Machine-learning estimates, not calculations

Within estimated r²SCAN+rVV10, cubic V₃Sn(100) on face-centered cubic Pt(100) is found to have a work of separation per unit area of 5.34 J/m^2.

cubic PbF₂(110) on cubic ZnTe(110) was studied in estimated r²SCAN+rVV10, where its work of separation per unit area equals 0.64 J/m^2.

Within estimated r²SCAN+rVV10, tetragonal CrO₂(110) on rhombohedral LaCuO₂(011̄2) (remark: this method failed a lab check: work of separation) is found to have a work of separation per unit area of 1.68 J/m^2.

Within estimated r²SCAN+rVV10, hexagonal Re(101̄0) on orthorhombic ZrSi(010) is found to have a work of separation per unit area of 4.59 J/m^2.

Within estimated r²SCAN+rVV10, L12 ScRh₃(110) on cubic CdTe(110) (remark: this method failed a lab check: work of separation) is found to have a work of separation per unit area of 2.09 J/m^2.

I-42m Ag2ZnSnS4(110) on Pmn21 AgCu2PS4(010) was studied in estimated r²SCAN+rVV10, where its work of separation per unit area equals 0.54 J/m^2.

Within estimated r²SCAN+rVV10, tetragonal PaAs₂(001) on tetragonal Sn(110) is found to have a work of separation per unit area of 1.13 J/m^2.

P2/c YTaO4(001) on R-3c TeO3(01-12) was studied in estimated r²SCAN+rVV10, where its work of separation per unit area equals 2.44 J/m^2.

Within estimated r²SCAN+rVV10, tetragonal MoSi₂(110) on α-Ga(100) is found to have a work of separation per unit area of 2.24 J/m^2.

CsCl-type ErMg(111) on rhombohedral B₆As(011̄2) was studied in estimated r²SCAN+rVV10 (remark: this method failed a lab check: work of separation), where its work of separation per unit area equals 3.19 J/m^2.

Pm-3m MgAg(110) on Im-3m Ra(110) was studied in estimated r²SCAN+rVV10, where its work of separation per unit area equals 1.14 J/m^2.

R-3m Sb(0001) on F-43m SiC(110) was studied in estimated r²SCAN+rVV10 (remark: this method failed a lab check: work of separation), where its work of separation per unit area equals 1.35 J/m^2.